Rough figures, taken from calculations and perturbed at random

Q: What does approximate r2SCAN give for the 0 state of Fe on interstitial sites in SiC [F-43m] (3C, unpaired electrons: 2)?
A: The rate-limiting migration barrier (in all three dimensions) is 3.04 eV.

Task: estimate the approximate HSE06 result for Ta replacing a Hf atom paired with an Y_Hf substitution in monoclinic HfO2.
Answer: +1/0 charge-state transition energy above the VBM 0.42 eV

Task: estimate the approximate r2SCAN result for zirconium hopping via vacancies in Cu [Fm-3m] (fcc, on Cu's site, paired with a vacancy of Cu).
Answer: long-range migration barrier (in all three dimensions) 1.18 eV

Q: What does approximate HSE06 give for the first-neighbour pair formed by the Ga-on-Hf substitution and Si on the Hf sublattice in HfZrO4 [Pc] (an ordered alloy) (remark: the host may rearrange around Ga_Hf–Si_Hf(+1))?
A: The +1/0 ionization level above the VBM is 0.32 eV.

Task: estimate the approximate r2SCAN result for Y_Ga bound to a nearest-neighbour Ga vacancy, q = -3 in GaAs (zinc-blende).
Answer: migration barrier (in all three dimensions) 2.63 eV

Q: What does approximate HSE06 give for a complex of Zn replacing a Ga atom and a H atom at an interstitial site in wurtzite GaN [P63mc]?
A: The binding energy when E_F lies at the conduction band's bottom is 0.42 eV.

Q: What does approximate HSE06 give for one Li atom in place of a host Zn atom directly beside the Hf_In substitutional defect in crystalline InGaZnO4, with Ga and Zn ordered in rows?
A: The binding energy (positive if they attract) (Hf_In(+1) + Li_Zn(0) → Hf_In–Li_Zn(+1)) is 0.33 eV.

Task: estimate the approximate HSE06 result for diffusion of interstitial vanadium in Si (silicon) (net charge 0, unpaired electrons: 1) (remark: If the spin changes on the way, to 5 unpaired electrons, the barrier in r2SCAN could be as low as 1.18 eV; In HSE06 the form with 5 unpaired electrons is 0.09 eV lower, and its own barrier is 1.00 eV; If the spin changes on the way, to 3 unpaired electrons, the barrier in r2SCAN could be as low as 1.38 eV; If the spin changes on the way, to 3 unpaired electrons, the barrier in HSE06 could be as low as 1.12 eV).
Answer: migration barrier for 3D diffusion 1.74 eV

Task: estimate the approximate HSE06 result for an empty B lattice site directly beside the C_B substitutional defect in h-BN [P63/mmc] (remark: v_B can rearrange into a lower defect).
Answer: complex binding energy with E_F at mid-gap 2.03 eV

Q: What does approximate HSE06 give for C on the N site paired with a C_Si substitution in β-Si3N4 [P63/m]?
A: The binding energy when E_F lies at the valence band's top is 0.8 eV.

Task: estimate the approximate HSE06 result for a nearest-neighbor pair of a C_O substitution and C replacing an O atom in monoclinic ZrO2 [P21/c] (remark: a level of C_O–C_O may be missing).
Answer: binding energy for C_O(+1) + C_O(+3) → C_O–C_O(+4) 4.58 eV

Task: estimate the approximate HSE06 result for the C-on-S substitution and a single Ti atom replacing Mo side by side in molybdenite (MoS2) [P63/mmc].
Answer: fixed-charge binding energy for C_S(0) + Ti_Mo(-1) → C_S–Ti_Mo(-1) -0.35 eV

Task: estimate the approximate HSE06 result for the F interstitial, q = -1 in bixbyite In2O3.
Answer: migration barrier (in all three dimensions) 1.65 eV

Q: What does approximate HSE06 give for the Na_Ca substitutional defect paired with a single H interstitial at nearest-neighbour distance in fluorite CaF2?
A: The location of ε(0/-2) above the valence band edge is 6.26 eV.

Task: estimate the approximate HSE06 result for substitutional nitrogen on the selenium sublattice in bulk 2H-WSe2.
Answer: ε(0/-1) referenced to the valence band edge -0.21 eV

Task: estimate the approximate r2SCAN result for migration of interstitial Pd in GeO2 [P42/mnm] (rutile, charge +2).
Answer: migration barrier (along [0 0 1]) 1.03 eV

Task: estimate the approximate r2SCAN result for Ge_Al + V_Al complex [-2] in θ-Al2O3.
Answer: long-range migration barrier (along [0 1 0]) 3.3 eV

Q: What does approximate HSE06 give for a nearest-neighbor pair of S substituting for P and substitutional S on the P sublattice in zinc-blende GaP (remark: the host may rearrange around S_P–S_P(0))?
A: The binding energy (positive if they attract) (between neutral defects) is 0.61 eV.

Q: What does approximate HSE06 give for a single B atom replacing C and a single H interstitial side by side in diamond?
A: The complex binding energy for total charge -2 is -1.39 eV.

Q: What does approximate HSE06 give for a complex of an Y atom occupying an Al site and a H_i interstitial in wurtzite AlN?
A: The energy lowering upon pairing, Y_Al(0) + H_i(+1) → Y_Al–H_i(+1) is 0.53 eV.

Q: What does approximate HSE06 give for S on P's site next to a vacancy of P in zinc-blende InP (remark: at or just beyond a band edge in HSE06)?
A: The thermodynamic charge transition level (+4/+2) from the valence band is 0.05 eV.

Task: estimate the approximate HSE06 result for a single Zr atom replacing Y paired with Hf on the Y sublattice at nearest-neighbour distance in cubic Y2O3 [Ia-3].
Answer: charge transition level (+1/0) below the conduction band minimum 0.68 eV

Task: estimate the approximate HSE06 result for C_Ge + V_Ge complex with charge 0 in germanium (remark: The final single points moved r2SCAN's barrier by -0.16 eV, so it depends on the k-points, or on which electronic state a run finds; At the lowest form or the saddle a carrier is only weakly bound, and spreads over much of the supercell).
Answer: activation energy for migration (in all three dimensions) 1.99 eV

Task: estimate the approximate HSE06 result for an interstitial H atom and Mg on the Cu sublattice side by side in cuprite (Cu2O) (remark: the host may rearrange around Mg_Cu–H_i(0)).
Answer: equilibrium binding energy at mid-gap 1.87 eV

Task: estimate the approximate HSE06 result for C(i) in the +2 charge state in wurtzite ZnO.
Answer: activation energy for migration (within the (0 0 1) plane) 1.6 eV

Q: What does approximate HSE06 give for a vacancy on the Si sublattice with Hf on the Si sublattice as its nearest neighbour in α-quartz SiO2 (remark: Hf_Si–v_Si(-4) can rearrange into a lower defect; Hf_Si–v_Si(-4) has rearranged away from the named sites; Hf_Si–v_Si(-4) may not be converged; Hf_Si–v_Si can rearrange into a lower defect; v_Si(-4) may not be converged)?
A: The charge-conserving binding energy for Hf_Si(0) + v_Si(-4) → Hf_Si–v_Si(-4) is 1.31 eV.

Q: What does approximate HSE06 give for the C_O-Zn_Ga pair in beta-Ga2O3 [C2/m]?
A: The fixed-charge binding energy for C_O(+4) + Zn_Ga(-1) → C_O–Zn_Ga(+3) is 2.08 eV.